Surrogate-model predictions

Within surrogate r²SCAN+rVV10, a film of rhombohedral PtTe(0001) on orthorhombic palladium monosilicide (101) is found to have a work of separation W_sep of 1.16 J/m^2.

Within surrogate r²SCAN+rVV10, a film of hexagonal cobalt(0001) on hexagonal LaZn5(0001) is found to have a work of separation W_sep of 3.25 J/m^2.

Fm-3m Co2FeAl(110) on Pm-3m Ni3Ge(110) was studied in surrogate r²SCAN+rVV10, where its work of separation W_sep equals 4.26 J/m^2.

Within surrogate r²SCAN+rVV10, a film of fcc silver(110) on cubic rubidium hexachlorotellurate (110) (remark: this method failed a lab check: work of separation) is found to have a work of separation W_sep of 0.36 J/m^2.

P63/mmc BaNiO3(10-10) on P63mc BeO(0001)A was studied in surrogate r²SCAN+rVV10, where its work of separation W_sep equals 0.94 J/m^2.

Within surrogate r²SCAN+rVV10, a film of hexagonal Pt2Si3(0001) on trigonal lanthanum oxysulfide (0001) (remark: this method failed a lab check: work of separation) is found to have a work of separation W_sep of 1.95 J/m^2.

a film of cerium(111) on zirconia(100) (polar orthorhombic hafnia structure) was studied in surrogate r²SCAN+rVV10 (remark: this method failed a lab check: a work of adhesion's change between two substrates), where its work of separation W_sep equals 2.06 J/m^2.

Within surrogate r²SCAN+rVV10, a film of trigonal Li2CeP2(0001) on tetragonal Cu2HgSiTe4(110) is found to have a work of separation W_sep of 0.63 J/m^2.

a film of half-Heusler YNiSb(110) on cubic strontium sulfide (100) was studied in surrogate r²SCAN+rVV10, where its work of separation W_sep equals 0.85 J/m^2.

Ti(0001) on TaC(110) (rock salt structure) was studied in surrogate r²SCAN+rVV10 (remark: this method has passed no lab check, and failed one on pairs that react), where its work of separation W_sep equals 5.8 J/m^2.

Within surrogate r²SCAN+rVV10, a film of cerium(111) on titanium monoboride (210) (FeB type) (remark: this method has passed no lab check, and failed one on pairs that react) is found to have a work of separation W_sep of 3.03 J/m^2.

a film of L10 NbIr(100) on rutile ruthenium dioxide (100) was studied in surrogate r²SCAN+rVV10, where its work of separation W_sep equals 4.66 J/m^2.

Within surrogate r²SCAN+rVV10, I4/mmm Ba2ZnN2(110) on R-3m Tl2O(0001) is found to have a work of separation W_sep of 0.54 J/m^2.

Within surrogate r²SCAN+rVV10, a film of rhombohedral PdCoO2(01-12) on orthorhombic potassium triselenide (110) (remark: this method failed a lab check: work of separation) is found to have a work of separation W_sep of 0.83 J/m^2.

a film of D03 LaMg3(111) on cubic lanthanum monotelluride (100) was studied in surrogate r²SCAN+rVV10, where its work of separation W_sep equals 1.08 J/m^2.

Within surrogate r²SCAN+rVV10, P-3m1 TiS2(0001) on F-43m ScPdSb(110) is found to have a work of separation W_sep of 1.16 J/m^2.

Within surrogate r²SCAN+rVV10, Sr(001) on SrMoO3(110) (cubic perovskite structure) (remark: this method has passed no lab check, and failed one on pairs that react) is found to have a work of separation W_sep of 1.39 J/m^2.

Within surrogate r²SCAN+rVV10, a film of β-TeO3(01-12) on trigonal gallium arsenate (01-12) is found to have a work of separation W_sep of 1.8 J/m^2.

a film of tetragonal zirconium dihydride (101) on monoclinic cobalt monogermanide (110) was studied in surrogate r²SCAN+rVV10, where its work of separation W_sep equals 2.84 J/m^2.

Within surrogate r²SCAN+rVV10, a film of bcc tungsten(110) on hexagonal nickel nitride (0001) is found to have a work of separation W_sep of 5.64 J/m^2.

Pnma Pt3Ge2(101) on Pnma Ni2Ge(100) was studied in surrogate r²SCAN+rVV10, where its work of separation W_sep equals 2.42 J/m^2.

Pnma YScO3(100) on P-4m2 Ga2AsP(100) [zincblende (110)] was studied in surrogate r²SCAN+rVV10, where its work of separation W_sep equals 1.42 J/m^2.

Within surrogate r²SCAN+rVV10, I4/mcm Zr2Si(001) on Fm-3m NdTe(100) is found to have a work of separation W_sep of 2.02 J/m^2.

Within surrogate r²SCAN+rVV10, F-43m ScPtSb(110) on I-42d CuAlSe2(110) is found to have a work of separation W_sep of 0.99 J/m^2.